About these data: all values are estimated by a machine-learned model of the named method and are neither calculated nor measured. Some random noise has been added.

If ML-estimated DFT-HSE06 is used for the (Co_Sc–N_O) defect complex in cubic scandium(III) oxide (Ia-3), the resulting binding energy Eb (neutral defects, positive = bound) is about 0.38 eV.
The ML-estimated DFT-HSE06 value of the association energy for neutral pair from neutral constituents (isolated defects minus complex) for the niobium–tantalum complex (Nb_Si–Ta_i) in tetragonal ZrSiO4 (zirconium orthosilicate) (I41/amd) is about 0.9 eV.
The E$_{bind}$ (positive means attraction) for neutral pair from neutral constituents for a Fe–Cu defect pair (FeSi–CuSi) in diamond cubic Si (#227), according to ML-estimated DFT-HSE06, is 0.9 eV.
What does ML-estimated DFT-HSE06 give for the binding energy (positive if they attract) (between neutral defects) of Mn substituting for Al complexed with a vacant Al site in AlAs? 0.8 eV.
The ML-estimated DFT-HSE06 functional places the binding energy (positive if they attract) (between neutral defects) for the Ni_Sc–Bᵢ pair in C-type scandium oxide at 3.7 eV.
The ML-estimated DFT-HSE06 value of the stepwise interstitial binding energy for O at an interstitial site added to a vacant site bordered by three Mg in substitutional positions in Ge (germanium) (remark: all defects neutral) is 4.32 eV.
The ML-estimated DFT-HSE06 binding energy of the complex for neutral pair from neutral constituents (energy released on pairing) for a tungsten–cadmium defect pair (W_i–Cd_Ge) in quartz-type GeO2 is 7.3 eV.
The short answer is that the ML-estimated r2SCAN+rVV10 relaxed separation work (lower of the values for leaving the impurity on the film or on the substrate) for Zn(0001)/anti-CdI2-structured Ta2C(01-12) with 9.9 Mg atoms per square nanometre between film and substrate (remark: this method has passed no lab check, and failed one on pairs that react) is 1.86 J m⁻².
For the dopant segregation energy (best interface site relative to the semiconductor interior, negative if the interface is preferred) of the Al (fcc)/Si(110) heterointerface hosting interstitial Au (remark: an idealized interface), ML-estimated DFT-r2SCAN yields -3.7 eV.
The short answer is that the ML-estimated DFT-r2SCAN interface segregation energy for the NbPt2/Si(110) interface with Se on the Si sublattice (remark: an idealized interface) is -2.3 eV.
[ML-estimated DFT-r2SCAN] The segregation energy (best interface site versus semiconductor bulk, negative values favour pile-up) for an interface between Zr2Ag and Si(001) containing a single Na interstitial (remark: an idealized interface) is -2.1 eV.
